# Surrogate-model predictions for possibly hypothetical materials

[ML-HSE06] WN2(10-10) surface (space group P6_3/mmc), from the bulk band edges: ionization energy = 4.94 eV